Estimates, from a fitted model

Columns: ML-estimated average atomic volume [Å³]; ML-estimated formation enthalpy per atom [eV/atom]
Cl0.2I0.8NU = 23.1 -1.7
SrUAs2O8 = 14.77 -2.4
U2Mn2Ge = 17.99 -0.28
Ga6Na2U = 20.4 -0.29
Rb5ThF9 (space group Cmc21, #36) = 21.2 -3.5
Sr2MnO2Cu1.5S1.9U0.1 = 16.41 -2.0
Cs4UTe4Br2O16 = 20.8 -1.8
K2USn2O9 = 15.56 -2.4
CsNpTlO3 = 20.5 -2.4
NaUCrS5 = 21.5 -1.3
Ti8U3Cd3S18 = 19.92 -1.5
KNpH2SeO7 = 14.09 -1.8
HfPaH5C6F3 = 12.26 -1.0
K9Hf3UO2F23 = 16.44 -3.5
CsUHIr2O8 = 14.73 -1.8
MgThTe4 = 31.0 -1.1